Q: What does ML-r2SCAN give for a film of Au on SiGe(001)?
A: The energy per unit interface area is 0.35 J/m^2.

Q: What does ML-r2SCAN give for a film of NiSi₂ on InP(110)?
A: The energy per unit interface area is 0.95 J/m^2.

Task: estimate the ML-r2SCAN result for TaGe2 on AlGaSb2(110).
Answer: energy per unit interface area 1.15 J/m^2

Task: estimate the ML-r2SCAN result for HfPt3 on BeTe(110).
Answer: energy per unit interface area 1.27 J/m^2

Task: estimate the ML-r2SCAN result for a film of LaH₂ on GaN(10-10).
Answer: energy per unit interface area 0.41 J/m^2

Task: estimate the ML-r2SCAN result for a film of ZrNi₃ on InGaP₂(110).
Answer: energy per unit interface area 0.41 J/m^2

Task: estimate the ML-r2SCAN result for a film of CrB on AlN(000-1).
Answer: energy per unit interface area 3.55 J/m^2

Task: estimate the ML-r2SCAN result for Pt2Ge on 4H-SiC(000-1).
Answer: energy per unit interface area 0.57 J/m^2

Task: estimate the ML-r2SCAN result for a film of PtAl₂ on BeTe(110).
Answer: energy per unit interface area 1.00 J/m^2

Task: estimate the ML-r2SCAN result for a film of PtSn₂ on GaN(10-10).
Answer: energy per unit interface area 1.54 J/m^2

Q: What does ML-r2SCAN give for a film of TiP on Ge(111)?
A: The energy per unit interface area is 1.30 J/m^2.

Q: What does ML-r2SCAN give for a film of Eu on ZnO(000-1)?
A: The energy per unit interface area is -5.60 J/m^2.

Task: estimate the ML-r2SCAN result for a film of Pd on 6H-SiC(0001).
Answer: energy per unit interface area -0.70 J/m^2

Q: What does ML-r2SCAN give for a film of Sc on AlSb(110)?
A: The energy per unit interface area is -1.15 J/m^2.

Task: estimate the ML-r2SCAN result for V2B3 on AlN(10-10).
Answer: energy per unit interface area 3.10 J/m^2

Task: estimate the ML-r2SCAN result for a film of ScCo on O-terminated diamond(001).
Answer: energy per unit interface area -5.93 J/m^2

Task: estimate the ML-r2SCAN result for a film of V₃Pd on ZnO(000-1).
Answer: energy per unit interface area -1.23 J/m^2

Task: estimate the ML-r2SCAN result for Rh3Se8 on InGaP2(001).
Answer: energy per unit interface area 0.42 J/m^2

Q: What does ML-r2SCAN give for a film of Ru on InGaAs₂(110)?
A: The energy per unit interface area is 1.21 J/m^2.

Task: estimate the ML-r2SCAN result for Er on β-Ga2O3(100).
Answer: energy per unit interface area -6.94 J/m^2

Q: What does ML-r2SCAN give for a film of TiNi₂Ga on α-Ga₂O₃(11-20)?
A: The energy per unit interface area is -1.10 J/m^2.

Task: estimate the ML-r2SCAN result for HfW2 on AlGaN2(0001).
Answer: energy per unit interface area -0.81 J/m^2

Task: estimate the ML-r2SCAN result for a film of PdCu on AlGaSb₂(110).
Answer: energy per unit interface area -0.54 J/m^2

Q: What does ML-r2SCAN give for a film of ZrNi₂Si₂ on InP(110)?
A: The energy per unit interface area is 0.92 J/m^2.

Task: estimate the ML-r2SCAN result for a film of Zr₂Rh on AlN(0001).
Answer: energy per unit interface area 1.37 J/m^2

Q: What does ML-r2SCAN give for a film of TaCr₂ on GaP(110)?
A: The energy per unit interface area is 0.88 J/m^2.

Q: What does ML-r2SCAN give for PtAl2 on H-terminated diamond(001)?
A: The energy per unit interface area is 1.75 J/m^2.

Q: What does ML-r2SCAN give for a film of NiGe on CdTe(110)?
A: The energy per unit interface area is 1.13 J/m^2.

Task: estimate the ML-r2SCAN result for a film of SrGe on diamond(110).
Answer: energy per unit interface area 4.13 J/m^2

Task: estimate the ML-r2SCAN result for Nb3Sn on β-Ga2O3(010).
Answer: energy per unit interface area 0.47 J/m^2

Task: estimate the ML-r2SCAN result for a film of Lu₃Si₅ on AlGaAs₂(110).
Answer: energy per unit interface area 0.08 J/m^2

Task: estimate the ML-r2SCAN result for a film of Er on c-BN(001).
Answer: energy per unit interface area 0.73 J/m^2